Formula & Space group & Functional & me*[001] [m₀] \\
\hline
CuU2O6 & P321 & ML-r2SCAN+U & 11 \\
CsKY2Cl8 & Cmmm & ML-r2SCAN+rVV10 & 1.8 \\
InErTa6I18 & P-31c & ML-r2SCAN+rVV10 & 2.7 \\
Mg2HfS4 & P-4m2 & ML-r²SCAN & 1.0 \\
KBr2F11 & I4/mcm & ML-r²SCAN & 4 \\
BiScAs2O6 & R3 & ML-r2SCAN+U & 1.1 \\
selenium monoxide (SeO) & Pbcm & ML-r2SCAN+rVV10 & 0.6 \\
BaLa2Sc2O7 & Pbam & ML-r2SCAN+rVV10 & 1.1 \\